| Crystal | Space group | Method | Result |
|---|---|---|---|
| TiNb2Rh3 | Cmmm | ML-r2SCAN meta-GGA | ΔH_f -0.54 eV/atom |
| Er3Al9Cu8Si2Pt | P3m1 | ML-r2SCAN meta-GGA | G 67 GPa |